Values estimated by a neural network for real and hypothetical materials (not calculations):

Ca2O(OH)2 in C2/m was studied in ML-HSE06, where its predicted energy band gap equals 5.48 eV.

Hf2O3(TeO3) in P21/c was studied in ML-HSE06, where its predicted energy band gap equals 4.73 eV.

Within ML-G0W0 with spin-orbit coupling, Li2AgAs in F-43m, no. 216 is found to have a predicted energy band gap of 0.54 eV.

Cs4Ag2VAsS8 in F222, no. 22 was studied in ML-HSE06, where its predicted energy band gap equals 2.37 eV.

Cs2GeO3 in P2_1/c, no. 14 was studied in an ML model of an optimally tuned hybrid with spin-orbit coupling, where its predicted energy band gap equals 6.57 eV.

In2ZrI6 in Cm, no. 8 was studied in ML-HSE06, where its predicted energy band gap equals 1.84 eV.

Within ML-HSE06, Nd6IrO12 in R-3, no. 148 (remark: 4f levels left out) is found to have a predicted energy band gap of 2.18 eV.

CdInF3 in C2/m was studied in ML-HSE06, where its predicted energy band gap equals 1.78 eV.